All values below are estimates from a machine-learned model of what the named method would give, not calculations or measurements. Some random noise has been added.

For the interface segregation energy (lowest-energy interface site minus semiconductor bulk site) for a single Se atom replacing Si at the plane of contact between HfGe (FeB type) and Si(110) (remark: an idealized interface), the ML-predicted r2SCAN value is -2.9 eV.
The ML-predicted r2SCAN result for the segregation energy (best interface site versus semiconductor bulk, negative values favour pile-up) of an interface between RuO2 and SiGe(110) containing P on a host lattice site (remark: an idealized interface) is -0.9 eV.
Note that the ML-predicted r2SCAN segregation energy (energy change on moving the dopant from inside the semiconductor to its most stable interface site) for an interstitial W atom at the plane of contact between Tm (hcp) and SiGe(001) (remark: an idealized interface) is about -1.9 eV.
We consider the Na interstitial at the interface of Si(110) with an overlayer of Pt2Si (remark: an idealized interface), for which the ML-predicted r2SCAN bulk-to-interface transfer energy (dopant energy at the best interface site minus that in the semiconductor) is -0.84 eV.
According to ML-predicted r2SCAN, the segregation energy (dopant energy at the best interface site minus that inside the semiconductor) for the Cl_i defect at the interface of Ga on Si(111) (remark: an idealized interface) equals about -3.9 eV.
For interstitial Pt at the PdGa5 (relaxed from COD 1522867)/Si(001) interface (remark: an idealized interface), the ML-predicted r2SCAN segregation energy per dopant atom is -2.7 eV.
The ML-predicted r2SCAN functional places the interfacial segregation energy for the Au2Ga/Si(001) interface with an extra Ni atom between lattice sites (remark: an idealized interface) at -0.83 eV.
As for an extra Zr atom between lattice sites where amorphous B0.9Hf0.1O1.55 meets Si(001) (remark: an idealized interface; a learned potential made the glass), the interfacial segregation energy with ML-predicted r2SCAN comes out at -0.11 eV.
The ML-predicted r2SCAN functional places the segregation energy per dopant atom for one Mo atom in an interstitial position at the boundary between SiGe(110) and a film of ZrGe (remark: an idealized interface) at -1.9 eV.
For one Sb atom in place of a host Si atom at the buried interface of Ti2Cu3-covered Si(110) (remark: an idealized interface), ML-predicted r2SCAN gives the segregation energy as -1.1 eV.
Entry for an interstitial N atom at the SiGe(001) face beneath a layer of Ti2Pd (remark: an idealized interface): ML-predicted r2SCAN segregation energy (minimum dopant energy over interface sites minus its energy within the semiconductor) = -2.2 eV.
Q: What is the ML-predicted r2SCAN best-site segregation energy (interface minus semiconductor interior) for a single S atom replacing Ge sitting between the EuSi2 (ThSi2 type) film and the Ge(110) surface (remark: an idealized interface)? A: about -3.74 eV.
Within ML-predicted r2SCAN, the minimum segregation energy (interface minus semiconductor interior, at the most favourable site) for N at a site normally held by Ge at the plane of contact between NiSi (MnP type) and Ge(001) (remark: an idealized interface) comes to about -2.01 eV.
The ML-predicted r2SCAN value of the interfacial segregation energy for the S_Si substitutional defect at the Zn/Si(111) interface (remark: an idealized interface) is -2.1 eV.
The ML-predicted r2SCAN number for the solute segregation energy (energy with the dopant at its preferred interface site less that with it in the semiconductor) of the Nb_i defect at the plane of contact between amorphous Al2Ti2O7 and Si(001) (remark: an idealized interface; a learned potential made the glass) is 0.2 eV.
According to ML-predicted r2SCAN, the bulk-to-interface segregation energy for ScGe (CrB type) on Si(001) with a single Sc interstitial at the interface (remark: an idealized interface) equals about -1.5 eV.
